| compound | space group | functional | remark | result |
|---|---|---|---|---|
| LaCaCu4 | F-43m | ML-DFT-r2SCAN | - | longitudinal sound speed 4.05 km/s |
| RuAl (110)/Nb₂C (011̄1) (anti-CdI2 structure) stack | - | ML-r2SCAN+rVV10 | - | spacing 2.14 Å |
| VPd₆Ga | No. 123 | ML-DFT-r2SCAN | - | interband ε2 (1.5 eV) 48.3 |
| Sr₂MnInFe₈Pd₃ | No. 166 | ML-DFT-r2SCAN | probably metallic, and in good metals electrons carry most of the heat | minimum lattice thermal conductivity 0.750 W/(m K) |